formula  space group  system  functional  result
ZrO2  P21/c  Pb on Zr's site  ML-r²SCAN, against HSE06's band edges  ionisation energy of the defect's deepest level with respect to the closer band edge 2.02 eV
ZrMgN2  P6_3/mmc  -  ML-DFT-r2SCAN  Fröhlich α (electrons) 1.15
Bi3Pa2Sc10O5  P2_1/m  -  ML-DFT-r2SCAN  DOS at the Fermi level 0.513 per eV per atom
USc2Tl2Se6  C2/m  -  ML-GW (G₀W₀@r²SCAN)  estimated SOC-corrected band gap 1.37 eV
K10Sc5Mo3Ir2O30  P1  -  ML-r²SCAN+U shifted to the HSE06 gap  birefringence at a wavelength of 589 nm 0.49
Ir2TiGa  I4/mmm  -  ML-DFT-r2SCAN  interband part of Im ε(ω) at a photon energy of 0.75 eV 4.78
Ni18Ga2ErLa6  P4/nmm  -  ML-DFT-r2SCAN  real dielectric function ε1(633 nm) -2.1
N2Ag3GaSn4  P-4m2  -  ML-DFT-r2SCAN  volume-normalized absorption cross section of a small nanosphere in water (400–700 nm) 14.4 μm²/μm³
Sn2Y6SeP3  C2/m  -  ML-DFT-r2SCAN  R(650 nm) 37.3 %
La6IrAg5  Cmmm  -  ML-DFT-r2SCAN  elastic constant C66 12.3 GPa
CuBi3O7  Ama2  -  ML-r²SCAN+U  electronic polarizability volume 24.7 Å³ per formula unit
film of TiO2(101) (I4_1/amd) on rhombohedral Al4C3(0001)  -  -  ML-r²SCAN+rVV10  minimum distance across the interface d_min 1.88 Å